Estimates for ideal, clean interfaces

P$\bar{4}$m2 AlInP$_{2}$(100) [zincblende (110)] on a Fd$\bar{3}$m MgAl$_{2}$O$_{4}$(110) substrate; ML-r2SCAN+rVV10; work per unit area to separate the interface into two free surfaces 1.64 J/m2
Pm$\bar{3}$m HfIr$_{3}$(100) on a Cmc2$_{1}$ Sr$_{2}$Nb$_{2}$O$_{7}$(010) substrate; ML-r2SCAN+rVV10 (remark: this method failed a lab check: work of separation); work per unit area to separate the interface into two free surfaces 1.66 J/m2
P6/mmm BaAg$_{5}$(10$\bar{1}$0) on a Fm$\bar{3}$m NdTe(100) substrate; ML-r2SCAN+rVV10; work per unit area to separate the interface into two free surfaces 1.07 J/m2
I4/mmm MoSi2(001) on Pm-3m FeCo(110); ML-r2SCAN+rVV10; work per unit area to separate the interface into two free surfaces 4.4 J/m2